Estimated by a model fitted to DFT

## Fm-3m PrH2(111) on P-3m1 Ti2O(01-11)
ML-r²SCAN+rVV10 results
ideal work of separation (W$_{sep}$): 1.65 J/m^2